Please note that all values here are machine-learned estimates of the indicated method's results, not actual calculations or measurements. Some random noise has been added.

For reference, the ML-estimated HSE06 binding energy (positive if they attract) (between neutral defects) for In on Si's site next to interstitial Cu in zinc-blende SiGe (F-43m, an ordered alloy) is 1.3 eV.
Here the binding energy of the complex (positive = bound) for neutral pair from neutral constituents for the Taᵢ-Sr_Si associate in β-Si₃N₄ is given by ML-estimated HSE06 as about 9.75 eV.
Method: ML-estimated r²SCAN; property: relaxed separation energy per unit area; structure: the V(110)/rutile-type TiO$_2$(100) stack with aluminum at an areal density of 12.3 nm^-2 between the layers (remark: not checked against measurements); value: about 1.4 J m⁻².
For the Rh(111)-on-YF$_3$(010) interface carrying a sheet density of 1.3e15 boron atoms per cm² (remark: not checked against measurements), the ML-estimated r²SCAN separation energy per unit area (after relaxation, impurity kept on the side that minimizes the energy) is 0.06 J m⁻².
Next is H on Ge's site next to Mn on Ge's site in diamond-cubic Ge (Fd-3m), where ML-estimated HSE06 puts the Eb for neutral defects (energy cost of separating the pair) at 1.2 eV.
For Re at the Si position paired with Sn at the Si position in zinc-blende SiGe (an ordered alloy), the binding energy (positive if they attract) (between neutral defects) expected from ML-estimated HSE06 is 0.3 eV.
Property: binding energy (> 0 is attractive) for neutral defects; system: a defect pair of Se incorporated on the O sublattice and Sr incorporated on the Ge sublattice in quartz-type GeO₂; ML-estimated HSE06 value: 2.69 eV.
Density functional theory with ML-estimated r²SCAN puts the segregation energy for the Ta_i defect at the interface of Si(100) with an overlayer of ZrGe$_2$ (C49) (remark: an idealized interface) at -1.93 eV.
Question: For a complex of substitutional Te on the O site and an interstitial Fe atom in ceria (CeO<sub>2</sub>) (Fm-3m, No. 225), what is the E<sub>bind</sub> (isolated defects minus complex) for neutral defects in ML-estimated HSE06? Answer: about 0.56 eV.
Checked the ML-estimated HSE06 attachment energy (one extra neutral interstitial joining a neutral cluster, positive if bound) for the complex formed when hafnium at an interstitial site joins the Te2V cluster in Si and got 2.1 eV.
As for the (Na(Mg) + Y(Mg)) complex in MgO (Fm-3m), the pair binding energy (energy cost of separating the pair) for neutral defects with ML-estimated HSE06 comes out at 5.8 eV.
The predicted binding energy (positive if they attract) (between neutral defects) for the C_O-C_i associate in ferroelectric orthorhombic HfO2, using ML-estimated HSE06, is about 3.52 eV.
The value we adopt for the ML-estimated HSE06 binding energy (positive if they attract) (between neutral defects) of a substitutional arsenic dopant paired with the molybdenum interstitial (As_Ge–Mo_i) in Ge is 0.5 eV.
